# Properties predicted by machine learning for known or invented materials (not first-principles results)

ML-r²SCAN+rVV10 with HSE06 band edges run on Al(001) on YAlO3(010) (orthorhombic perovskite structure) finished: electron barrier = 3.2 eV
ML-r²SCAN with HSE06 band edges run on LuB2 on c-BN(001) (remark: this method failed a lab check) finished: electron barrier = 2.9 eV